Machine-learning estimates, not calculations

{"compound": "P-6m2 WN (0001)/P6_3/mmc Dy (0001) interface", "method": "estimated r2SCAN+rVV10", "work of separation [J/m²]": 5.35}
{"compound": "P6_3/mmc Ti (10-11)/P6_3/mmc Re (10-11) interface", "method": "estimated r2SCAN+rVV10", "work of separation [J/m²]": 5.85}
{"compound": "Fm-3m HoS(100) on Im-3m Ta(110)", "method": "estimated r2SCAN+rVV10", "work of separation [J/m²]": 2.37}
{"compound": "Fm-3m VN (100)/Fm-3m LaTe (100) interface", "method": "estimated r2SCAN+rVV10", "work of separation [J/m²]": 1.27}